Estimated by a model fitted to DFT

At the ML-HSE06 level, a complex of the Nb-on-B substitution and a single Y atom replacing B at nearest-neighbour separation in h-BN shows a binding energy (attraction positive) for Nb_B(+2) + Y_B(0) → Nb_B–Y_B(+2) of 0.98 eV.
At the ML-predicted r2SCAN level, the W interstitial carrying total charge +3 in quartz-type GeO2 shows a migration barrier of 1.46 eV.
According to surrogate r2SCAN, interstitial Pd atoms, q = 0 in rhombohedral LaAlO3 has an energy barrier for diffusion (excluding formation) of 1.16 eV.
At the ML-predicted r2SCAN level, interstitial W, q = +2 in crystalline InGaZnO4, with Ga and Zn ordered in rows shows a migration barrier of 1.39 eV.
According to ML-predicted HSE06, a nearest-neighbor pair of Ge at a Si site and F on the Si site in 4H-SiC (P63mc) has a binding energy with pair and constituents neutral of 0.31 eV.
According to ML-predicted HSE06, tin at a zinc site beside a S_O substitution in wurtzite ZnO has a binding energy (positive if they attract) (S_O(0) + Sn_Zn(+1) → S_O–Sn_Zn(+1)) of -0.08 eV.
At the ML-estimated HSE06 level, the nearest-neighbour pair of the Al-on-Hf substitution and a single Ge atom replacing Si in hafnon (HfSiO4) shows an energy gain upon Al_Hf(-1) + Ge_Si(-2) → Al_Hf–Ge_Si(-3) of -0.2 eV.
According to surrogate r2SCAN, La atom at an interstitial site, q = +3 in zinc-blende CdTe has a migration enthalpy of 1.08 eV.